According to ML-r2SCAN+rVV10 with HSE06 band edges, the NiSi$_2$(111)/1L WSe$_2$ junction (remark: this method failed a lab check) has a Schottky barrier Φ$_n$ of 0.9 eV. At the ML-r2SCAN level, Co1 Ru3 Ta2 in P4/mmm shows a heat of formation of -0.3 eV atom⁻¹. According to ML-r2SCAN with HSE06 band edges, a Pa-on-Se substitution in cesium selenocyanate in Pnma (remark: further charges may be stable) has an acceptor ionization energy (0/-) of 3.4 eV. At the ML-r2SCAN level, a (012) slab of Al2 Mg1 Sr8 in Immm shows a work function φ of 2.6 eV.